Output of a DFT surrogate for real and hypothetical materials (not calculations).

crystal & space group & method & static permittivity \\
\hline
AgZn$_2$AlO$_4$ & I$\bar{4}$2m, No. 121 & ML-r2SCAN & 9 \\
KEuCuO$_3$ & P$\bar{1}$, No. 2 & ML-PBEsol+U & 13 \\
Cd$_3$Ga$_4$O$_9$ & Cmm2, No. 35 & ML-r²SCAN0 & 9 \\
Ba$_9$Ca$_3$La$_4$Al$_8$O$_{30}$ & P1, No. 1 & ML-r²SCAN+U, with HSE06's ε∞ & 21 \\